Surrogate-model predictions for real and hypothetical materials (not first-principles results)

Calculations on LaGa2 on top of Si (111) with ML-r2SCAN yield an interface energy of 0.48 J/m².